Calculated results with some random noise added

{"formula": "alpha-quartz SiO2", "sg": "P3221", "case": "As on Si's site next to a vacancy of O", "xc": "approximate hybrid DFT (HSE06)", "E_bind ((As_Si-V_O) (q = -1) formed from As_Si (q = -1) + V_O (q = 0), > 0 is attractive) [eV]": 1.22}